According to ML-r2SCAN+U, Fe1 Ga1 Mo1 O6 (P42nm, no. 102) (at 300 K) has a percent of heat-carrying phonon scattering due to four-phonon processes of 8.
At the ML-r2SCAN+rVV10 level, Ga2 Ni1 Te4 (I-4, no. 82) (at 300 K) shows a percent of heat-carrying phonon scattering due to four-phonon processes of 8.
According to ML-r2SCAN+U, Sc2CoCrO6 (R-3) (at 300 K) has a percent of heat-carrying phonon scattering due to four-phonon processes of 6.
At the ML-r2SCAN+rVV10 level, AsO2 (P-1) (at 300 K) shows a percent of heat-carrying phonon scattering due to four-phonon processes of 10.